| Crystal | Space group | Theory | Bulk modulus [GPa] |
|---|---|---|---|
| Sr₂LaScO₅ | P4̄2₁m | ML-r2SCAN+U | 104 |
| CeYbSe3 | Cmcm | ML-r2SCAN+rVV10 | 63 |
| Sr₂Cr₁₀Ga₃Si₁₀ | P6₃/mcm | ML-r2SCAN | 107 |
| AgBiS₂ | P4/mmm | ML-r2SCAN+rVV10 | 76 |
| Cu₅InTe₄ | P1 | ML-r2SCAN | 60 |
| CsBaCo6O12 | Pmn21 | ML-r2SCAN+U | 75 |
| Zr₂IrAu | Amm2 | ML-r2SCAN | 163 |
| Hf₄CO | Pnc2 | ML-r2SCAN | 176 |
| CrIr₂O₇ | I4̄2m | ML-r2SCAN | 172 |
| Ba36La33Nb4Al3Rh2 | P4/mmm | ML-r2SCAN | 16.1 |
| Mg14NiMnO16 | Pmmm | ML-r2SCAN+U | 168 |
| CdMnO₂ | Pca2₁ | ML-r2SCAN+U | 112 |
| Ti₂Ta₄Ga₃C₃ | C2/c | ML-r2SCAN | 189 |
| ZrGa₂TePd₁₀ | P1 | ML-LDA | 183 |
| Si₂PoH₁₁C₁₁N₅ | P1 | ML-r2SCAN+rVV10 | 12.0 |
| Sn₃Ir₂S₃ | R3̄ | ML-r2SCAN | 111 |